A fitted model's guesses for materials that may not exist.

SrNi₂Sn intermetallic (Pmmn) was studied in ML-r2SCAN, where its spectral extent of optical hyperbolicity equals 0.36 eV.
SnCu₁₂Ag₃ intermetallic (P4/mmm) was studied in ML-r2SCAN, where its spectral extent of optical hyperbolicity equals 0.00 eV.
Re₄GeN₂ (Cmcm) was studied in ML-r2SCAN, where its spectral extent of optical hyperbolicity equals 0.00 eV.
Within ML-r2SCAN, the palladium nickel phosphide Pd₆Ni₂P (P6̄2m) is found to have a spectral extent of optical hyperbolicity of 0.00 eV.
Within ML-r2SCAN, SrPd₂Cu₂ intermetallic (I4/mmm) is found to have a spectral extent of optical hyperbolicity of 0.00 eV.
Within ML-r2SCAN, Ti3Co2Ga3 (P-62m) is found to have a spectral extent of optical hyperbolicity of 0.00 eV.
Within ML-r2SCAN, Nb₃GeZn₂ (P4/mmm) is found to have a spectral extent of optical hyperbolicity of 0.00 eV.
Within ML-r2SCAN, Mg₆Al₅Bi intermetallic (Cmmm) is found to have a spectral extent of optical hyperbolicity of 0.00 eV.
Zn5In3Mo2P5Pt3 (P63mc) was studied in ML-r2SCAN+rVV10, where its spectral extent of optical hyperbolicity equals 0.00 eV.
Within ML-r2SCAN, Pd4Zn3Cu (R-3m) is found to have a spectral extent of optical hyperbolicity of 0.00 eV.
Within ML-r2SCAN, La3Zn4 (Cmcm) is found to have a spectral extent of optical hyperbolicity of 0.00 eV.
the strontium aluminum germanide SrAlGe₃ (C2/m) was studied in ML-r2SCAN, where its spectral extent of optical hyperbolicity equals 0.11 eV.